Approximate values from a learned model for real and hypothetical materials

Crystal	Space group	Functional	Static dielectric constant κ
GeSeS	Pc, #7	ML-r2SCAN meta-GGA	7.5
As2Se5	Fdd2	ML-r2SCAN and r2SCAN+rVV10	7.6
Mg(NO3)2·2H2O	P21/c, #14	ML-r2SCAN and r2SCAN+rVV10	4.57
BaB2C2	I4/mcm	ML-r2SCAN meta-GGA	20.1
Rb6Ca2AlZnP5	R-3, #148	ML-r2SCAN and r2SCAN+rVV10	9.7
LaNiO(AsO4)	P-1, #2	ML-r2SCAN+U and HSE06	11.5
Rb3Ag3Lu4O9	P21/m, #11	ML-HSE06 hybrid DFT	10.8
CdNiSiO4	Pnma	ML-r2SCAN+U, with HSE06's ε∞	8.2
Ba2CuO2(BO3)	P63, #173	ML-r2SCAN meta-GGA	11.8
Nb2Mo2O11	P1, #1	ML-r2SCAN+U	30.1
KTi3NbO9	Pmn21, #31	ML-PBE0	45.2
LiAuI6	P-1, #2	ML-r2SCAN+rVV10 and HSE06	12.8
DyAlTiTe5	Pnma, #62	ML-r2SCAN meta-GGA	21.6
Ra2TbTaO6	C2/c	ML-PBE0	35.5
Y2MgZrO6	P21/c, #14	ML-r2SCAN, with HSE06's ε∞	23.1
Cs2Mg5Hg3Te3Se6	P21212	ML-r2SCAN and r2SCAN+rVV10	10.8
Cs2SiAg2HgSe5	P1, #1	ML-r2SCAN meta-GGA	10.4
Sm2NiPtO6	P2, #3	ML-r2SCAN+U and HSE06	15.3
Mo2S3O3	Fm-3m	ML-r2SCAN and r2SCAN+rVV10	12.7
ordered ZnTe0.2Se0.8	I-4m2, #119	ML-r2SCAN meta-GGA	9.8
KVP2O7	P21, #4	ML-r2SCAN+U and HSE06	7.3
ZnAsO3F	P21/c, #14	ML-r2SCAN meta-GGA	8.6
Y3Si3Ge3N11	C2221, #20	ML-r2SCAN meta-GGA	17.1
ordered Hg0.5Zn0.5Te	Pna21, #33	ML-r2SCAN and r2SCAN+rVV10	14.5